Formula, Space group, Case, Functional, Result
In4 Mg3 Rh2, C2/m, -, ML-DFT-r2SCAN, lowest bulk plasmon energy 12.6 eV
Ca2 S3 Sr1, P-3m1, at a temperature of 300 K, ML-DFT-r2SCAN, phonon frequency below which 90% of the heat is carried 175 cm-1
KEuSe3, P-1, -, ML-r2SCAN+rVV10 and r2SCAN, absolute infrared intensity of the most intense band 130 km/mol
Ge2 S6 Si1, I-42d, -, ML-r2SCAN+rVV10 shifted to the HSE06 gap, static index of refraction (electronic only) 2.32
Ba2 I6 Pb1, P21/c, -, ML-r2SCAN+rVV10, energy separation between the two highest valence bands 0.000 eV
BaIrPdTa2, I-4m2, -, ML-DFT-r2SCAN, T_vis of a 10 nm film 29.6 %
Ca3Ir2Ga4, C2/m, -, ML-DFT-r2SCAN, ε″(633 nm) 15.7
TlCrO2, Pnma, -, ML-r2SCAN+rVV10, density ρ 8.90 g/cm^3